We used a machine-learned model to estimate what the named method would give for every value below; these are not calculations or measurements. Some random noise has been added.

In the case of an overlayer of TiN(001) on TiO2(100) (rutile type) with H at 0.55 monolayer coverage at the buried interface (remark: not checked against measurements), the work of separation (relaxed, with the impurity staying on whichever surface gives the lower energy) from surrogate r²SCAN is 0.0 J m-2.
For the solute segregation energy (energy with the dopant at its preferred interface site less that with it in the semiconductor) of interstitial Al at the plane of contact between NbAl3 and Si(100) (remark: an idealized interface), surrogate r²SCAN yields -1.08 eV.
Surrogate HSE puts the binding energy for neutral defects (energy cost of separating the pair) for Co on Si's site next to Li on Si's site in diamond cubic Si (Fd-3m) at about 1.8 eV.
Using surrogate HSE, we find that the E_bind (positive = bound) for neutral pair from neutral constituents for the Cr–vacancy complex (Crᵢ–V_O) in tetragonal SrTiO₃ (No. 140) is 1.64 eV.
In this work, the E$_{bind}$ (neutral pair from neutral constituents, energy released on pairing) for S$_{\mathrm{O}}$–Te$_{\mathrm{O}}$ in sinoite (Si$_2$N$_2$O) at the surrogate HSE level is about -0.61 eV.
At the surrogate r2SCAN+rVV10 level, the relaxed film-substrate work of separation for the CuZn(110)/C40-structured TaSi2(11-21) stack with 9.6 atoms of N per square nanometre between the layers (remark: this method has passed no lab check, and failed one on pairs that react) is 1.1 J m-2.
For a vacancy whose nearest neighbours include two N in silicon-I, we find the surrogate HSE total association energy (energy released when the vacancy and all dopants come together, all species neutral) to be 5.0 eV.
This section concerns Zr on Al's site next to interstitial Pd in theta-Al2O3 (C2/m), whose complex binding energy for neutral defects (positive = bound) in surrogate HSE is 1.3 eV.
The total neutral-cluster binding energy that surrogate HSE assigns to a monovacancy with two S and one Ga substituted in its first shell in diamond-cubic germanium (Fd-3m) is about 5.16 eV.
Q: What is the surrogate r²SCAN interfacial dopant segregation energy for one Sc atom in an interstitial position placed at the Er3Si5-on-Si(110) interface (remark: an idealized interface)? A: -2.0 eV.
